Machine-learning estimates, not calculations

We ran ML-predicted HSE06 on a Cr_i interstitial beside Sc replacing a C atom in cubic diamond (C) (remark: shallow levels aren't counted) and found that its position of the 0/-1 level above the VBM is 4.76 eV.
We ran estimated HSE06 on one Ni atom in an interstitial position and Si occupying one W site side by side in 2H-WS2 (remark: shallow levels aren't counted) and found that its -1/-2 level relative to the VBM is 1.4 eV.
When P on Si's site next to interstitial K in quartz (SiO2) in P3221 is calculated with surrogate HSE06 (remark: shallow levels aren't counted), the +2/0 thermodynamic level (from VBM) is 4.36 eV.
When B at a Hf site next to substitutional P on the Hf sublattice in m-HfO2 is calculated with ML-HSE06 (remark: shallow levels aren't counted), the +1/0 ionization level above the VBM is 0.89 eV.
We ran surrogate HSE06 on the P_Ti-Cr_i pair in anatase (TiO2) (remark: shallow levels aren't counted) and found that its +4/+3 charge-state transition energy above the VBM is 2.04 eV.
When a complex of Mg on the Zr sublattice and I at a site normally held by O at nearest-neighbour separation in monoclinic ZrO2 in P21/c is calculated with surrogate HSE06 (remark: shallow levels aren't counted), the +3/+1 ionization level above the VBM is 0.86 eV.
We ran ML-HSE06 on a Co atom at an interstitial site next to a F atom at an interstitial site in bixbyite In2O3 (remark: shallow levels aren't counted) and found that its energy of the +1/0 transition above the valence band top is 2.31 eV.
When interstitial Mn next to interstitial Ni in wurtzite ZnO is calculated with ML-estimated HSE06 (remark: shallow levels aren't counted), the (+1/0) level measured from the valence band maximum is 2.33 eV.